Estimates for ideal, clean interfaces

Compound	Theory	Remark	Result
CoPt(100) (P4/mmm)/AuSn(0001) (P63/mmc) interface	ML-r²SCAN+rVV10	-	work per unit area to separate the interface into two free surfaces 3.19 J/m²
Li(110) (Im-3m)/LaRu2(110) (Fd-3m) interface	ML-r²SCAN+rVV10	-	work per unit area to separate the interface into two free surfaces 1.88 J/m²
NbGe2(0001) (P6222)/SiC(110) (F-43m) interface	ML-r²SCAN+rVV10	this method failed a lab check: work of separation	work per unit area to separate the interface into two free surfaces 2.98 J/m²
TiN(100) (Fm-3m)/BaS3(100) (P-421m) interface	ML-r²SCAN+rVV10	this method failed a lab check: work of separation	work per unit area to separate the interface into two free surfaces 0.65 J/m²
Pb(001)/Zr-terminated SrZrO3(101)	ML-r²SCAN+rVV10	this method failed a lab check: a work of adhesion's change between two substrates	reversible work per unit area to separate the interface into two free surfaces 0.6 J/m²
C2/m BaBiO3(111) on F-43m InP(110)	ML-r²SCAN+rVV10	-	work per unit area to separate the interface into two free surfaces 1.86 J/m²
NbRu(111) (P4/mmm)/Ru5Si3(110) (Pbam) interface	ML-r²SCAN+rVV10	-	work per unit area to separate the interface into two free surfaces 5.23 J/m²
P63/mmc Co(0001) on I-42m Zr3GeO8(001)	ML-r²SCAN+rVV10	this method failed a lab check: work of separation	work per unit area to separate the interface into two free surfaces 1.44 J/m²
I4/mcm Nb5Ge3(110) on Pm-3m FeNi3(100)	ML-r²SCAN+rVV10	-	work per unit area to separate the interface into two free surfaces 4.84 J/m²
Pd4S(001) (P-421c)/Ca(110) (Fm-3m) interface	ML-r²SCAN+rVV10	-	work per unit area to separate the interface into two free surfaces 3.36 J/m²
TaSb2(001) (C2/m)/Mo5Si3(100) (I4/mcm) interface	ML-r²SCAN+rVV10	-	work per unit area to separate the interface into two free surfaces 3.72 J/m²
Pnma SrNbO3(010) on Pca21 CoAsS(100)	ML-r²SCAN+rVV10	this method failed a lab check: work of separation	work per unit area to separate the interface into two free surfaces 2.05 J/m²
Ho(0001) (P63/mmc)/B6As(10-11) (R-3m) interface	ML-r²SCAN+rVV10	this method failed a lab check: work of separation	work per unit area to separate the interface into two free surfaces 3.93 J/m²
ZrSiSe(001) (P4/nmm)/Ni3Ge(111) (Pm-3m) interface	ML-r²SCAN+rVV10	-	work per unit area to separate the interface into two free surfaces 1.08 J/m²
Zr(10-11) (P63/mmc)/NiGe(001) (Pnma) interface	ML-r²SCAN+rVV10	-	work per unit area to separate the interface into two free surfaces 4.4 J/m²
NiSi2(110) (Fm-3m)/Ni2Si(100) (Pnma) interface	ML-r²SCAN+rVV10	-	work per unit area to separate the interface into two free surfaces 3.08 J/m²